Surrogate-model predictions

## silicon, Ni_i defect immediately neighbouring the Cr_i defect
ML-estimated HSE06 results
binding energy (positive if they attract) (Cr_i(+1) + Ni_i(0) → Cr_i–Ni_i(+1)): 0.22 eV

## wurtzite AlN, B_Al substitutional defect in the first coordination shell of Fe at a site normally held by Al
ML-HSE06 results
binding energy at E_F = the conduction band's bottom: 0.24 eV